Surrogate-model predictions

When a lutetium atom occupying a hafnium site paired with a sulfur atom occupying an oxygen site in polar orthorhombic HfO2 is calculated with ML-estimated HSE06 (remark: shallow levels aren't counted), the transition level above valence band (+7/+5) is 0.61 eV.